Values estimated by a neural network for known or invented materials:

| Compound | Functional | Spacing [Å] |
|---|---|---|
| film of Pb(111) on MnP-type NiSi(011) | ML-r²SCAN+rVV10 | 2.03 |